Estimates, from a fitted model

For each compound: ML-estimated θ_D [K]; ML-estimated Young's modulus [GPa]
Ni0.8Cu0.2Al2O4: 690, 235
Ca1 Pd3: 260, 115
Br3Ge6.69Ga0.31: 200, 32.1
ErAlAg: 260, 102
Al16 Pr6 Rh7: 300, 112
NiZn2: 350, 125
LuTi1.95Cu0.05 (Immm): 270, 94
As1 Mo1 Ta1 V1 Zr1: 360, 254